# Predictions of a model fitted to DFT for real and hypothetical materials (not calculations)

Ag1 O3 P1 (P21/c) by ML-r²SCAN -> c-axis electron effective mass 0.5 m_e
Ag3 Br5 Cs1 F7 Ge2 (Pc) by ML-r2SCAN+rVV10 -> c-axis electron effective mass 0.5 m_e
C5H6OP2 (P21/c) by ML-r2SCAN+rVV10 -> c-axis electron effective mass 3 m_e
ordered In1.2Ga0.8Te5 (I-4) by ML-r2SCAN+rVV10 -> c-axis electron effective mass 0.8 m_e
ordered Ca0.8Sr0.2Te (C2) by ML-r2SCAN+rVV10 -> c-axis electron effective mass 0.4 m_e
La1 P1 Sr1 Te1 (R3m) by ML-r2SCAN+rVV10 -> c-axis electron effective mass 0.4 m_e
Bi2 I1 O4 Y1 (P4/mmm) by ML-r²SCAN -> c-axis electron effective mass 0.4 m_e
Be1 Ca2 H18 Si4 (R3m) by ML-r²SCAN -> c-axis electron effective mass 1.1 m_e